Learned estimates of DFT results.

crystal, symmetry, system, functional, remark, result
"β-Ga0.5Sc1.5O3/β-AlGaO3 heterojunction, pseudomorphic on β-Al0.75Ga1.25O3(010)", -, -, an ML model of a dielectric-dependent hybrid + SOC, this method failed a lab check, VBO (β-Sc1.5Ga0.5O3 relative to β-AlGaO3) 0.11 eV
Ge2RhSe2, "P4/mbm, no. 127", -, ML-r2SCAN, -, unscreened plasma frequency 3.28 eV
Zn2OTe, I-42d, -, "ML-HSE06 with spin-orbit coupling where it matters, averaged at 300 K, over all directions", -, average hole effective mass (HSE06) 0.60 m₀
Pt2Ge contact to AlGaAs2(110), -, -, ML-r2SCAN, -, interface energy per unit area 0.25 J m⁻²
amorphous Bi63Mo37 oxide, -, -, ML-r²SCAN+rVV10, a learned potential made the glass, ΔE_f -1.82 eV/atom
DyLiO2, "Pnma, no. 62", -, ML-r²SCAN+U, without LO-TO splitting, highest Γ-point phonon frequency 683 cm-1
BaS8Zn4, "R-3m, no. 166", (10-17)-oriented surface, ML-r2SCAN, -, E_vac − E_VBM 5.02 eV
Ca3O8SrZr2, "Pm, no. 6", -, ML-r2SCAN, -, formation energy per atom -3.45 eV/atom
Cl4SnSr4, "C2/m, no. 12", -, ML-HSE06, -, estimated bandgap energy 0.88 eV
amorphous As5Si7Ge72Se16, -, -, an ML model of a learned potential, -, density (d) 4.70 g/cc
AuAl2 contact to AlGaSb2(110), -, -, ML-r2SCAN, -, interface energy per unit area 0.77 J m⁻²
GaNOSr, "Pca2_1, no. 29", -, ML-r2SCAN, -, direction-averaged phonon thermal conductivity of the isotopically pure crystal at 300 K from the Boltzmann transport equation with r2SCAN 4.2 W m-1 K-1
In2Sn2Sr, "P-3m1, no. 164", (0001)-oriented surface, ML-r²SCAN+rVV10, -, work function 4.26 eV
TaC on diamond(001), -, -, ML-r2SCAN, -, interface energy per unit area 4.77 J m⁻²
CdBi/a-SiO2 interface, -, -, ML-r2SCAN, a learned potential made the glass, unrelaxed work of adhesion 0.04 J m⁻²
Cu2GdO4, "C2/c, no. 15", absolute temperature 300 K, ML-r²SCAN+U, -, κ_lat without phonon-isotope scattering 15.1 W m-1 K-1